Surrogate-model predictions

formula  method  remark  work of separation [J m-2]
Cs₂GeF₆(111) [Fm3̄m] grown on C(110) [Fd3̄m]  estimated r2SCAN+rVV10  -  0.33
SnSe₂(0001) [P3̄m1] grown on KHgF₃(100) [Pm3̄m]  estimated r2SCAN+rVV10  -  0.44
NbN(100) [Fm3̄m] grown on Nb₃Au(110) [Pm3̄n]  estimated r2SCAN+rVV10  -  3.35
Pnma Nb2C(201) on Cmce LaOS(110)  estimated r2SCAN+rVV10  this method failed a lab check: work of separation  2.93
La(111) bonded to Ni₂Si(210)  estimated r2SCAN+rVV10  this method has passed no lab check, and failed one on pairs that react  3
Rb₂O(110) [Fm3̄m] grown on SnO₂(100) [P4₂/mnm]  estimated r2SCAN+rVV10  -  0.97
Cmce CoGe2(111) on I-4 Zr3Te(110)  estimated r2SCAN+rVV10  -  4.16
Tl(0001) bonded to Sr-terminated SrZrO₃(010)  estimated r2SCAN+rVV10  this method failed a lab check: a work of adhesion's change between two substrates  0.6
TmIn₃(111) [Pm3̄m] grown on V₃Si(111) [Pm3̄n]  estimated r2SCAN+rVV10  -  3.12
CaTi₂O₄(001) [Cmcm] grown on Sn(100) [I4₁/amd]  estimated r2SCAN+rVV10  -  1.43
Fm-3m YB12(110) on Fm-3m ScB12(110)  estimated r2SCAN+rVV10  -  6.33
ZrRh₃(100) [Pm3̄m] grown on Ta₂Se(001) [P4/nmm]  estimated r2SCAN+rVV10  -  1.67
Ir(001) bonded to YF₃(010)  estimated r2SCAN+rVV10  this method failed a lab check: a work of adhesion's change between two substrates  0.48
Ba(110) bonded to SrF₂(110)  estimated r2SCAN+rVV10  this method failed a lab check: a work of adhesion's change between two substrates  0.46
RbH(110) [Fm3̄m] grown on Sr₃SiO(010) [Pnma]  estimated r2SCAN+rVV10  -  0.65
ScAl₃(110) [Pm3̄m] grown on Na₂Se(110) [Fm3̄m]  estimated r2SCAN+rVV10  this method failed a lab check: work of separation  0.85